crystal  symmetry  theory  effective mass (holes) [m_0]
monoclinic Cu₁₆Cd₇CoO₃₂  C2, No. 5  ML-r²SCAN+U  5
orthorhombic Cu₂PtO₄  Pbam, No. 55  ML-r2SCAN  2.7
Cs2KScBr6  Fm-3m  ML-r²SCAN+U+rVV10  2.3
trigonal Ce₂H₂TeSe  P3̄m1, No. 164  ML-r2SCAN  11
cubic Cs₂ZnFe(CN)₆  Fm3̄m, No. 225  ML-r2SCAN  4
cubic GaAl₃P₄  P4̄3m, No. 215  ML-r2SCAN  0.6
Ga3BiP4  I-42m  ML-r2SCAN  0.4
monoclinic InTaS₄  P2₁/c, No. 14  ML-r²SCAN+rVV10  0.9